These calculated values have been blurred a little, so none is exact

[approximate r2SCAN] Sc2O3 (Ia-3), Cl migration by the interstitial mechanism, bixbyite, charge -1 (remark: In r2SCAN a form with the displaced host atom further from the guest, or the host further rearranged, lies up to 0.6 eV below the lowest compact form): 3D migration energy barrier E_m = 1.85 eV
[approximate r2SCAN] orthorhombic Si2N2O (#36), boron diffusing interstitially, triply positive: migration energy (E_m) parallel to [0 0 1] = 1.64 eV
[approximate HSE06] zircon-type ZrSiO4, oxygen divacancy (V_O–V_O): (0/-2) thermodynamic transition level above the valence band edge = 5.77 eV
[approximate HSE06] 3C-GaP, hydrogen interstitial (H_i): (+1/-1) thermodynamic transition level above the valence band edge = 1.43 eV
[approximate HSE06] alpha-GaN, zinc–carbon complex (Zn_Ga–C_N): E_b for Fermi level in the middle of the gap (positive means attraction) = -0.1 eV
[approximate HSE06] monoclinic HfO2, carbon–carbon complex (C_O–C_O) (remark: a level of C_O–C_O may be missing): (-2/-4) thermodynamic transition level below the conduction band edge = 1.22 eV
[approximate HSE06] 4H-SiC, oxygen–aluminum complex (O_i–Al_Si): E_b for (Al_Si-O_i)^{-3} formed from Al_Si^{-1} + O_i^{-2} (positive means attraction) = -0.87 eV
[approximate HSE06] monoclinic ZrO2 (P21/c), Sr on Zr's site next to Sr on Zr's site: E_b for (Sr_Zr-Sr_Zr)^{-4} formed from Sr_Zr^{-2} + Sr_Zr^{-2} (positive means attraction) = -0.5 eV
[approximate r2SCAN] wurtzite ZnO (#186), germanium diffusing interstitially, doubly positive (remark: In r2SCAN a form with the displaced host atom further from the guest, or the host further rearranged, lies up to 0.3 eV below the lowest compact form): migration barrier within the (0 0 1) plane = 0.82 eV
[approximate HSE06] beta-Ga2O3, carbon–carbon complex (C_O–C_O): E_b for (C_O-C_O)^{-2} formed from C_O^{-1} + C_O^{-1} (positive means attraction) = 2.9 eV
[approximate HSE06] bixbyite In2O3 (Ia-3), Zn on In's site next to Zn on In's site (remark: the host may rearrange around Zn_In–Zn_In(+2); the host may rearrange around Zn_In–Zn_In(+1)): (+2/+1) thermodynamic transition level above the valence band edge = -0.42 eV
[approximate HSE06] anatase TiO2 (#141), fluorine–aluminum complex (F_O–Al_Ti): E_b for (Al_Ti-F_O)^{+1} formed from Al_Ti^{0} + F_O^{+1} (positive means attraction) = 0.28 eV